# Output of a DFT surrogate for known or invented materials (not calculations)

Calculations on orthorhombic C8H2Cl2N2O2 in #62 with ML-r²SCAN+rVV10 yield an electron band mass of 4.2 m_0. With ML-r²SCAN+D3, we obtain for Ge0.27Si0.28S0.45 glass (remark: a learned potential made the glass) a formation energy E_f of -0.27 eV per atom. With ML-r²SCAN, we obtain for Cu alloyed with N (T = 400 K) a Gibbs free energy of grain boundary segregation of -0.68 eV. With ML-r²SCAN with hybrid band edges, we obtain for the B0.7La0.3O1.09N0.27/gallium nitride heterojunction (remark: a learned potential made the glass; this method failed a lab check) a conduction band discontinuity (B0.7La0.3O1.09N0.27 relative to GaN) of 2.85 eV. With ML-r²SCAN, we obtain for a NbMo/hafnium silicate gate stack (remark: a learned potential made the glass) a W_sep (unrelaxed) of 1.88 J/m2. Calculations on a (11-20)-oriented rhombohedral BaCd(SeO4)2 surface in #148 (from the bulk band edges) with ML-r²SCAN yield an ionization energy of 8.28 eV. With an ML model of the study of adsorption in HSE06+D4 (starting from r²SCAN's structures), we obtain for the (110) surface of Cr6MgO8 in Fm-3m a HSE06+D4 adsorption energy of hydrogen of -0.69 eV. With ML-r²SCAN+rVV10 with HSE06 band edges, we obtain for P63mc CdSe(11-20) on Pn-3m Cu2O(110) a valence band offset (CdSe relative to Cu2O) of -0.56 eV. With an ML model of a learned potential, we obtain for Si0.64Sr0.22Mg0.14O1.64 glass a density of 2.90 g/cm3. With ML-r²SCAN, we obtain for crystalline Zr3PdN4 on amorphous ZrO2 with 4.5 O/nm² between them (remark: a learned potential made the glass; this method failed a lab check) a Φm,eff of 4.31 eV. With ML-r²SCAN, we obtain for rhodium monotelluride/3C-SiC(110) an interface energy E_int of 1.43 J/m2. With ML-r²SCAN+D4, we obtain for monoclinic ZnBe13S15 in #8 a predicted Eg of 1.43 eV.